According to ML-r2SCAN+rVV10, monolayer BiOCl on Cd(10-10) has a work per unit area to rigidly separate the interface of 0.3 J/m².